| compound | space group | case | functional | ionization potential [eV] |
|---|---|---|---|---|
| Ca7Al2Ge8Se18 | Pmc21 | (110) surface | ML-r2SCAN+rVV10 | 4.93 |
| barium orthostannate | No. 139 | (1 0 0) surface plane | ML-r2SCAN+rVV10 | 4.13 |
| (001)-oriented AlHfNbN4 surface | P4_122, #91 | - | ML-r²SCAN | 4.96 |
| HfNb$_3$O$_6$ | No. 148 | (10$\bar{1}$1) surface plane | ML-r²SCAN | 4.37 |
| Rb2TlVO4 | I-42m | (310) surface | ML-r²SCAN | 4.60 |
| C$_7$H$_{11}$N$_3$O$_3$ | No. 2 | (0 1 1) surface plane | ML-r2SCAN+rVV10 | 5.73 |
| NaCdF$_3$ | No. 161 | (10$\bar{1}$1) surface plane | ML-r²SCAN | 7.35 |
| In$_2$AsP | No. 115 | (1 1 6) surface plane | ML-r²SCAN | 5.22 |
| Li$_2$AgP | No. 63 | (1 0 0) surface plane | ML-r2SCAN+rVV10 | 3.22 |
| BAlS$_3$ | No. 169 | (11$\bar{2}$0) surface plane | ML-r²SCAN | 6.30 |
| Ta$_4$Tc$_2$Se$_7$O$_7$ | No. 5 | (1 0 $\bar{1}$) surface plane | ML-r2SCAN+rVV10 | 5.58 |
| N$_6$Bi$_6$ | No. 14 | (1 0 1) surface plane | ML-r2SCAN+rVV10 | 4.25 |
| KCeCl$_5$ | No. 15 | (0 0 1) surface plane | ML-r2SCAN+rVV10 | 7.82 |
| CaYAuTe$_3$ | No. 11 | (1 0 0) surface plane | ML-r2SCAN+rVV10 | 4.89 |
| Sr2PtSe2 | Immm | (110) surface | ML-r²SCAN | 3.63 |
| TaON | Pca21 | (100) surface | ML-r2SCAN+rVV10 | 7.04 |
| TiTl$_4$In$_2$Te$_4$O$_{15}$ | No. 2 | (1 $\bar{1}$ 0) surface plane | ML-r²SCAN | 5.47 |
| MgSc2S4 | Pbam | (110) surface | ML-r²SCAN | 6.03 |
| InGaPoI$_2$Br$_4$ | No. 2 | (1 0 $\bar{1}$) surface plane | ML-r2SCAN+rVV10 | 6.43 |
| Al$_3$AsO$_6$ | No. 5 | (1 0 1) surface plane | ML-r2SCAN+U | 6.77 |
| KLi$_4$NbCu$_2$S$_6$ | No. 111 | (1 0 0) surface plane | ML-r²SCAN | 4.19 |
| CaMgSnS4 | Pnma | (101) surface | ML-r2SCAN+rVV10 | 5.77 |
| C$_6$H$_8$N$_4$S | No. 14 | (1 0 $\bar{2}$) surface plane | ML-r2SCAN+rVV10 | 5.47 |
| cadmium titanate | No. 73 | (1 1 1) surface plane | ML-r²SCAN | 6.59 |